At the ML-r²SCAN+U and HSE06 level, PbZrSiO₅ (#15) shows an electronic permittivity of 4.09.
According to ML-HSE06, K5TaTiPb2O10 (Cm) has an electronic permittivity of 3.89.
According to ML-HSE06, Ga₂Se₅ (#5) has an electronic permittivity of 7.52.
According to ML-r2SCAN, KRuInH₆ (#149) has an electronic permittivity of 4.10.
According to ML-r2SCAN, Sr₂MgN₂ (#11) has an electronic permittivity of 5.81.
According to ML-r²SCANh, Ba₂PbO₄ (#139) has an electronic permittivity of 4.30.
At the ML-r2SCAN level, Na4Au2AsP (Amm2) shows an electronic permittivity by r2SCAN of 10.9.
According to ML-r2SCAN, Pr₂AmMg₆V₃N₁₂ (#31) has an electronic permittivity of 6.68.
At the ML-r2SCAN level, Tl₄IBrClO₄F (#62) shows an electronic permittivity by r2SCAN of 4.53.
At the ML-r2SCAN level, Sr₃MgTi₆O₁₆ (#62) shows an electronic permittivity of 4.82.
According to ML-r²SCANh, KCu₃WS₄ (#4) has an electronic permittivity of 5.55.
At the ML-r²SCAN and HSE06 level, SrCa3Lu8O16 (Pmc21) shows an electronic permittivity of 3.69.
According to ML-r2SCAN, TiSnO₄ (#47) has an electronic permittivity of 5.24.
At the ML-r2SCAN level, K6HgSb2Se (R-3m) shows an electronic permittivity by r2SCAN of 4.93.
At the ML-r2SCAN level, Na₃InSe₃ (#15) shows an electronic permittivity of 4.34.
According to ML-r2SCAN, BaCa3Ac8O16 (Pn-3) has an electronic permittivity of 3.80.
According to ML-r2SCAN, C₂₈H₂₆N₄O₈ (#2) has an electronic permittivity by r2SCAN of 3.03.
At the ML-HSE06 level, Cr₄CdBi₂O₁₀ (#59) shows an electronic permittivity of 5.26.
At the ML-HSE06 level, Ra2HoAsO6 (Fm-3m) shows an electronic permittivity of 4.02.
According to ML-HSE06, KNaLiP₇ (#2) has an electronic permittivity of 5.35.
According to ML-r2SCAN, CsCu₃Pb₄Si₃Se₁₂ (#218) has an electronic permittivity by r2SCAN of 8.4.
According to ML-HSE06, Ra3CaPb2O6 (P-3m1) has an electronic permittivity of 4.25.
According to ML-r²SCAN and r²SCAN+rVV10, SrV₂SnSeS₃ (#1) has an electronic permittivity of 12.5.
According to ML-HSE06, Ta₂AuS₆O₄ (#182) has an electronic permittivity of 6.06.
At the ML-r2SCAN level, Ba2Sr2Fe2Sn4O11 (Pmm2) shows an electronic permittivity by r2SCAN of 5.56.
At the ML-r2SCAN level, CsCd₂Cl₅ (#11) shows an electronic permittivity of 3.06.
At the ML-HSE06 level, Y₁₅Sc₂Ag₃Te₃O₂₄ (#82) shows an electronic permittivity of 4.61.
According to ML-r2SCAN, CaSc2SnO6 (P-1) has an electronic permittivity of 3.74.
According to ML-r²SCAN+U and HSE06, ThTiMn₃O₇ (#148) has an electronic permittivity of 4.74.
According to ML-r²SCAN+U+rVV10 and HSE06, MoOCl3 (P21/c) has an electronic permittivity of 3.58.
According to ML-HSE06, LiNdTiS₄ (#129) has an electronic permittivity of 6.93.
According to ML-HSE06, SnSiON₂ (#4) has an electronic permittivity of 3.91.